ML-r2SCAN predicts that amorphous SiO2/HfO2 with an oxide layer of 75% Te and 25% In (remark: a learned potential made the glass; this method failed a lab check; the HfO2 is largely crystalline) has a gate threshold voltage shift of -0.676 V.
ML-r2SCAN predicts that a-SiO2/a-HfO2 (Th oxide layer, 10.9×10¹⁴ cations cm⁻²) (remark: a learned potential made the glass; this method failed a lab check; the HfO2 is largely crystalline) has a gate threshold voltage shift of -0.413 V.
ML-r2SCAN predicts that a stack with a mixed oxide of boron (75%) and indium (25%) between amorphous SiO2 and amorphous HfO2 (remark: a learned potential made the glass; this method failed a lab check; the HfO2 is largely crystalline) has a gate threshold voltage shift of -0.127 V.
ML-r2SCAN predicts that a stack with a mixed oxide of boron (50%) and tantalum (50%) between amorphous SiO2 and amorphous HfO2 (remark: a learned potential made the glass; this method failed a lab check; the HfO2 is largely crystalline) has a gate threshold voltage shift of -0.218 V.
ML-r2SCAN gives a stack with a mixed oxide of zirconium (75%) and bismuth (25%) between amorphous SiO2 and amorphous HfO2 (remark: a learned potential made the glass; this method failed a lab check; the HfO2 is largely crystalline) a gate threshold voltage shift of -0.282 V.
ML-r2SCAN predicts that a stack with a mixed oxide of polonium (50%) and thallium (50%) between amorphous SiO2 and amorphous HfO2 (remark: a learned potential made the glass; this method failed a lab check; the HfO2 is largely crystalline) has a gate threshold voltage shift of -1.038 V.
ML-r2SCAN gives a stack with a mixed oxide of magnesium (50%) and vanadium (50%) between amorphous SiO2 and amorphous HfO2 (remark: a learned potential made the glass; this method failed a lab check; the HfO2 is largely crystalline) a gate threshold voltage shift of -0.202 V.
ML-r2SCAN gives a stack with a mixed oxide of titanium (75%) and samarium (25%) between amorphous SiO2 and amorphous HfO2 (remark: a learned potential made the glass; this method failed a lab check; the HfO2 is largely crystalline) a gate threshold voltage shift of -0.159 V.
ML-r2SCAN predicts that a stack with a mixed oxide of gadolinium (75%) and niobium (25%) between amorphous SiO2 and amorphous HfO2 (remark: a learned potential made the glass; this method failed a lab check; the HfO2 is largely crystalline) has a gate threshold voltage shift of -0.305 V.
ML-r2SCAN gives a stack with a mixed oxide of silver (50%) and strontium (50%) between amorphous SiO2 and amorphous HfO2 (remark: a learned potential made the glass; this method failed a lab check; the HfO2 is largely crystalline) a gate threshold voltage shift of -1.169 V.
ML-r2SCAN predicts that a stack with a mixed oxide of scandium (50%) and zirconium (50%) between amorphous SiO2 and amorphous HfO2 (remark: a learned potential made the glass; this method failed a lab check; the HfO2 is largely crystalline) has a gate threshold voltage shift of -0.088 V.
ML-r2SCAN gives a stack with a mixed oxide of zirconium (75%) and polonium (25%) between amorphous SiO2 and amorphous HfO2 (remark: a learned potential made the glass; this method failed a lab check; the HfO2 is largely crystalline) a gate threshold voltage shift of -0.532 V.
ML-r2SCAN gives a stack with a mixed oxide of tantalum (75%) and niobium (25%) between amorphous SiO2 and amorphous HfO2 (remark: a learned potential made the glass; this method failed a lab check; the HfO2 is largely crystalline) a gate threshold voltage shift of -0.207 V.
ML-r2SCAN gives a stack with a mixed oxide of boron (75%) and thulium (25%) between amorphous SiO2 and amorphous HfO2 (remark: a learned potential made the glass; this method failed a lab check; the HfO2 is largely crystalline) a gate threshold voltage shift of -0.189 V.
ML-r2SCAN predicts that a stack with a mixed oxide of scandium (75%) and strontium (25%) between amorphous SiO2 and amorphous HfO2 (remark: a learned potential made the glass; this method failed a lab check; the HfO2 is largely crystalline) has a gate threshold voltage shift of -0.453 V.
ML-r2SCAN gives amorphous SiO2/HfO2 with an oxide layer of 75% Pr and 25% Lu (remark: a learned potential made the glass; this method failed a lab check; the HfO2 is largely crystalline) a gate threshold voltage shift of -0.523 V.